| Formula | Symmetry | Theory | Interband imaginary permittivity ε″ at 0.75 eV |
|---|---|---|---|
| Ba2GaF3In4 | P-4m2 | ML-r²SCAN | 14 |